Estimated by a model fitted to DFT

formula & method & remark & W$_{sep}$ [J m⁻²] \\
\hline
film of orthorhombic Y$_4$C$_5$(010) on orthorhombic BiCuS$_2$(001) & ML-predicted r²SCAN+rVV10 & this method failed a lab check: work of separation & 2.42 \\
film of tetragonal SrS$_2$(001) on cubic BaZrO$_3$(110) & ML-predicted r²SCAN+rVV10 & - & 1.15 \\
TiN(001) bonded to fluorite-type CdF$_2$(111) & ML-predicted r²SCAN+rVV10 & this method failed a lab check: a work of adhesion's change between two substrates & 1.13 \\
film of tetragonal Hf$_5$Te$_4$(110) on cubic Ta(110) & ML-predicted r²SCAN+rVV10 & - & 2.42 \\
P6/mmm CoSn(10-10) on I-42d CaGeN2(100) & ML-predicted r²SCAN+rVV10 & this method failed a lab check: work of separation & 2.24 \\
Pm-3n V3Sn(110) on Pm-3m FeRh(110) & ML-predicted r²SCAN+rVV10 & - & 4.73 \\
film of tetragonal FePt(001) on orthorhombic PtGe$_2$(110) & ML-predicted r²SCAN+rVV10 & - & 3.43 \\
film of cubic Ni$_3$Si(110) on hexagonal NbGe$_2$(10$\bar{1}$0) & ML-predicted r²SCAN+rVV10 & - & 4.27 \\
film of orthorhombic W$_2$C(101) on TiO$_2$(100) [P4$_2$/mnm] & ML-predicted r²SCAN+rVV10 & this method failed a lab check: work of separation & 1.97 \\
P63/mmc Ti3Al(10-10) on Pm-3m MgAg(100) & ML-predicted r²SCAN+rVV10 & - & 2.68 \\
film of cubic Nb$_3$Pt(110) on tetragonal LaOF(100) & ML-predicted r²SCAN+rVV10 & this method failed a lab check: work of separation & 1.92 \\
film of hexagonal Mg(0001) on trigonal Ni$_2$In$_3$(0001) & ML-predicted r²SCAN+rVV10 & - & 1.6 \\
film of cubic BN(110) on rhombohedral Sb$_2$Te$_3$(0001) & ML-predicted r²SCAN+rVV10 & - & 0.33 \\
C2/m NbSb2(10-1) on P4/mbm Hf3Ge2(100) & ML-predicted r²SCAN+rVV10 & - & 2.05 \\
film of orthorhombic Rh$_2$O$_3$(100) on tetragonal BaTiO$_3$(110) & ML-predicted r²SCAN+rVV10 & - & 1.47 \\
Zr(0001) bonded to fluorite-type CeO$_2$(110) & ML-predicted r²SCAN+rVV10 & this method failed a lab check: a work of adhesion's change between two substrates & 3.64 \\
film of hexagonal Ti$_3$Al(0001) on cubic CaSe(100) & ML-predicted r²SCAN+rVV10 & this method failed a lab check: work of separation & 1.16 \\
film of tetragonal Gd$_2$BiO$_2$(101) on cubic V(110) & ML-predicted r²SCAN+rVV10 & - & 2.66 \\
film of hexagonal CoSn(0001) on hexagonal BaAg$_5$(0001) & ML-predicted r²SCAN+rVV10 & - & 2.06 \\
film of cubic LuRh$_2$(100) on orthorhombic ZrSi$_2$(010) & ML-predicted r²SCAN+rVV10 & - & 4.89 \\
Cmcm ZrSi2(010) on Pmmn Cu3Ge(001) & ML-predicted r²SCAN+rVV10 & - & 2.78 \\
film of cubic ThTe(110) on orthorhombic Sb$_2$Se$_3$(101) & ML-predicted r²SCAN+rVV10 & this method failed a lab check: work of separation & 1.41 \\
film of hexagonal TaS$_2$(0001) on hexagonal Os(10$\bar{1}$1) & ML-predicted r²SCAN+rVV10 & - & 2.14 \\
film of hexagonal NbAu$_2$(11$\bar{2}$0) on hexagonal ThIr$_5$(10$\bar{1}$0) & ML-predicted r²SCAN+rVV10 & - & 4.05 \\